Estimates, from a fitted model

Columns: ML-estimated shear modulus [GPa]; ML-estimated melting point [K]; ML-estimated characteristic Debye temperature [kelvins]; ML-estimated formation enthalpy [eV/atom]
ordered TaSi0.5Ge0.5: 96, 2067, 346, -0.42
BaCsF3: 16.1, 1282, 220, -3.64
CsLi3Cl4: 11.6, 794, 250, -2.17
GdPtSb0.95Ga0.05: 49.2, 1856, 241, -1.24
CuSiMo: 103, 1691, 460, -0.29
La0.5Gd0.5: 17.5, 1297, 154, -0.05
V4Ta2O15: 38.4, 1629, 371, -2.58
BaYb2Nd2P2O10: 54, 1908, 374, -3.40